# Machine-learning estimates for known or invented materials

ML-HSE06 run on BaAg2TeO6 in P21/c finished: estimated electronic band gap = 1.34 eV
ML-HSE06 with spin-orbit coupling run on AgTaSe3 in Cmcm finished: estimated electronic band gap = 0.04 eV
ML-HSE06 run on Zr6OAs5 in R-3m finished: estimated electronic band gap = 0.00 eV
ML-HSE06 run on BaSrCuAuO4 in C2 finished: estimated electronic band gap = 2.61 eV
ML-HSE06 run on RbCe2Y6Sn2Se8 in C2/m finished: estimated electronic band gap = 0.00 eV
ML-HSE06 run on C22H40N2O4 in P-1 finished: estimated electronic band gap = 5.06 eV
ML-DD-r2SCANH with spin-orbit coupling run on Bi7Y8ScO24 in C2/c finished: estimated electronic band gap = 4.15 eV
ML-HSE06 run on BaSr5Ag2As2S4 in P21/m finished: estimated electronic band gap = 1.21 eV
ML-HSE06 run on Li2Zn3S4 in P-42m finished: estimated electronic band gap = 3.62 eV
ML-HSE06 run on TiSSe in Immm finished: estimated electronic band gap = 0.00 eV
ML-G0W0 with spin-orbit coupling run on AgZn2YSe4 in Pban finished: estimated electronic band gap = 2.41 eV
ML-HSE06 run on Sc3(TeO3)3·H2O in P-1 finished: estimated electronic band gap = 3.90 eV